Estimated by a model fitted to DFT

Task: estimate the ML-estimated HSE06 result for the Mn–Ba complex (Mn$_{\mathrm{i}}$–Ba$_{\mathrm{Si}}$) in elemental silicon.
Answer: association energy (Ba$_{\mathrm{Si}}^{-}$ + Mn$_{\mathrm{i}}^{0}$ → (Ba$_{\mathrm{Si}}$–Mn$_{\mathrm{i}}$)$^{-}$, energy cost of separating the pair) 1.6 eV

Q: What does estimated HSE06 give for N on O's site next to W on Al's site in α-Al2O3 (R-3c)?
A: The association energy (neutral defects, energy cost of separating the pair) is 3.69 eV.

Q: What does surrogate HSE06 give for the Y–Na complex (Y$_{\mathrm{Ga}}$–Na$_{\mathrm{Ga}}$) in gallium monoarsenide?
A: The association energy (Fermi level at the valence band maximum, energy cost of separating the pair) is 0.15 eV.

Q: What does surrogate HSE06 give for the Cl–Na complex (Cl$_{\mathrm{i}}$–Na$_{\mathrm{Hf}}$) in hafnium(IV) silicate (I4$_1$/amd) (remark: shallow levels aren't counted)?
A: The (0/-) level's depth below the conduction band minimum is 5.97 eV.

Task: estimate the ML-predicted r2SCAN result for Sb diffusing interstitially in aluminium arsenide (charge state +1).
Answer: migration barrier 1.1 eV

Q: What does surrogate HSE06 give for the N–S complex (N$_{\mathrm{i}}$–S$_{\mathrm{Se}}$) in zinc monoselenide?
A: The association energy (S$_{\mathrm{Se}}^{0}$ + N$_{\mathrm{i}}^{-}$ → (S$_{\mathrm{Se}}$–N$_{\mathrm{i}}$)$^{-}$, energy cost of separating the pair) is 0.3 eV.

Task: estimate the ML-HSE06 result for the Sn–La complex (Sn$_{\mathrm{Ce}}$–La$_{\mathrm{Ce}}$) in ceria (ceric oxide) (Fm$\bar{3}$m).
Answer: association energy (neutral defects, energy cost of separating the pair) 0.49 eV

Q: What does ML-estimated r2SCAN give for Hf diffusing interstitially in carborundum (F$\bar{4}$3m) (3C, charge state +2)?
A: The migration barrier is 1.97 eV.

Task: estimate the ML-predicted HSE06 result for C on As's site next to Li on B's site in cubic BAs (F-43m).
Answer: association energy (C$_{\mathrm{As}}^{-}$ + Li$_{\mathrm{B}}^{2-}$ → (C$_{\mathrm{As}}$–Li$_{\mathrm{B}}$)$^{3-}$, energy cost of separating the pair) -0.54 eV

Task: estimate the ML-estimated HSE06 result for the Li–F complex (Li$_{\mathrm{i}}$–F$_{\mathrm{i}}$) in zinc monoxide.
Answer: association energy (F$_{\mathrm{i}}^{0}$ + Li$_{\mathrm{i}}^{+}$ → (F$_{\mathrm{i}}$–Li$_{\mathrm{i}}$)$^{+}$, energy cost of separating the pair) 0.39 eV

Task: estimate the ML-predicted HSE06 result for B on In's site next to interstitial Cl in zinc-blende InP (F-43m).
Answer: association energy (neutral defects, energy cost of separating the pair) 0.55 eV

Task: estimate the ML-predicted HSE06 result for the Li–Y complex (Li$_{\mathrm{i}}$–Y$_{\mathrm{Si}}$) in α-quartz silicon(IV) oxide.
Answer: association energy (Y$_{\mathrm{Si}}^{+}$ + Li$_{\mathrm{i}}^{+}$ → (Y$_{\mathrm{Si}}$–Li$_{\mathrm{i}}$)$^{2+}$, energy cost of separating the pair) 0.03 eV

Task: estimate the estimated r2SCAN result for S diffusing interstitially in yttrium(III) fluoride (Pnma) (orthorhombic, charge state +2).
Answer: migration barrier 1.25 eV

Q: What does estimated HSE06 give for the Ti–Mo complex (Ti$_{\mathrm{In}}$–Mo$_{\mathrm{In}}$) in bixbyite diindium trioxide (Ia$\bar{3}$) (remark: shallow levels aren't counted)?
A: The (3+/2+) level relative to the valence band maximum is 2.07 eV.

Task: estimate the ML-predicted HSE06 result for Ca on Hf's site next to interstitial Be in monoclinic HfO2 (P21/c).
Answer: association energy (Ca$_{\mathrm{Hf}}^{2-}$ + Be$_{\mathrm{i}}^{2+}$ → (Ca$_{\mathrm{Hf}}$–Be$_{\mathrm{i}}$)$^{0}$, energy cost of separating the pair) 1.49 eV

Task: estimate the ML-estimated HSE06 result for the Y–Ag complex (Y$_{\mathrm{B}}$–Ag$_{\mathrm{B}}$) in cubic boron nitride (remark: shallow levels aren't counted).
Answer: (2+/+) level's depth below the conduction band minimum 5.62 eV

Task: estimate the ML-predicted HSE06 result for Ge on Si's site next to a vacancy of N in Si2N2O (Cmc21) (remark: shallow levels aren't counted).
Answer: (-/2-) level relative to the valence band maximum 5.74 eV

Task: estimate the ML-estimated r2SCAN result for Ag diffusing interstitially in gallium mononitride (charge state +2).
Answer: migration barrier 0.91 eV

Task: estimate the surrogate HSE06 result for the Re–Be complex (Re$_{\mathrm{Ga}}$–Be$_{\mathrm{Ga}}$) in β-gallium sesquioxide (C2/m) (remark: shallow levels aren't counted).
Answer: (+/0) level relative to the valence band maximum 2.94 eV

Task: estimate the ML-HSE06 result for diffusion of the Te$_{\mathrm{N}}$-V$_{\mathrm{N}}$ complex in trisilicon tetranitride (P6$_3$/m) (β-phase, charge state -2).
Answer: migration barrier 5.16 eV

Q: What does ML-predicted HSE06 give for Mg on Ge's site next to interstitial vanadium (V, which isn't a vacancy) in rutile GeO2 (P42/mnm)?
A: The association energy (Mg$_{\mathrm{Ge}}^{2-}$ + vanadium$_{\mathrm{i}}^{+}$ → (Mg$_{\mathrm{Ge}}$–vanadium$_{\mathrm{i}}$)$^{-}$, energy cost of separating the pair) is 1.57 eV.

Task: estimate the surrogate r2SCAN result for Mo diffusing interstitially in titanium(IV) oxide (I4$_1$/amd) (anatase, charge state +4).
Answer: migration barrier 1.63 eV

Q: What does ML-predicted HSE06 give for O on C's site next to interstitial F in C (Fd-3m) (remark: shallow levels aren't counted)?
A: The (-/2-) level relative to the valence band maximum is 5.24 eV.

Task: estimate the ML-estimated HSE06 result for Fe on Zr's site next to a vacancy of Zr in monoclinic ZrO2 (P21/c).
Answer: association energy (neutral defects, energy cost of separating the pair) 0.51 eV